Approximate values: calculated results with some random noise added.

The table lists the approximate r²SCAN+rVV10 with HSE06 band edges conduction-band offset (Rb2SnCl6 minus CdO) for the cubic rubidium hexachlorostannate (100)/rock-salt cadmium oxide (100) heterojunction as 1.57 eV.
For the monoclinic AlGa3N4(010) [wurtzite (11-20)]/hexagonal indium nitride (10-10) heterojunction, we find the approximate r²SCAN+rVV10 with HSE06 band edges conduction-band offset (AlGa3N4 minus InN) to be 2.18 eV.
Within the approximate r²SCAN+rVV10 with HSE06 band edges approximation, the conduction-band offset (ZnTe minus BN) for the zinc-blende zinc telluride (110)/cubic boron nitride (110) heterojunction takes the value -1.17 eV.
Approximate r²SCAN+rVV10 with HSE06 band edges conduction-band offset (Mg2PN3 minus GeTe) for the wurtzite-derived Mg2PN3(100)/rhombohedral germanium telluride (11-20) heterojunction: about 2.33 eV.
For the conduction-band offset (BaCO3 minus Ag2ZnSiS4) for the orthorhombic barium carbonate (001)/wurtz-kesterite Ag2ZnSiS4(010) heterojunction, the approximate r²SCAN+rVV10 with HSE06 band edges value is 2.44 eV.
For Pnma GaO2H(100) on P2/c YTaO4(010), the conduction-band offset (GaO2H minus YTaO4) at the approximate r²SCAN+rVV10 with HSE06 band edges level of theory is about -0.8 eV.
The table lists the approximate r²SCAN+rVV10 with HSE06 band edges conduction-band offset (InSe minus La4Ti3O12) for the rhombohedral indium monoselenide (0001)/rhombohedral La4Ti3O12(01-12) heterojunction as -3.0 eV.
Checked the approximate r²SCAN+rVV10 with HSE06 band edges conduction-band offset (KNO3 minus Na2Se) for the phase III potassium nitrate (11-20)/cubic sodium selenide (111) heterojunction and got -1.04 eV.
The conduction-band offset (Ga2O3 minus AlInP2) obtained with approximate r²SCAN+rVV10 with HSE06 band edges for the monoclinic gallium oxide (100)/tetragonal AlInP2(100) [zincblende (110)] heterojunction is about -1.04 eV.
Approximate r²SCAN+rVV10 with HSE06 band edges conduction-band offset (As2O5 minus ZnSnAs2) for the orthorhombic arsenic pentoxide (100)/tetragonal zinc tin arsenide (100) heterojunction: about -0.6 eV.
